Crystal  Space group  Method  Predicted band gap [eV]
hexagonal In2AuMg6  P-62m  ML-r2SCAN  0.0
orthorhombic In5Cu2Ca  Immm  ML-r2SCAN  0.0
trigonal Cd3La2Sb4  P-3m1  ML-r2SCAN+rVV10  0.0
monoclinic TaSrBaN3  C2/c  ML-r2SCAN  2.3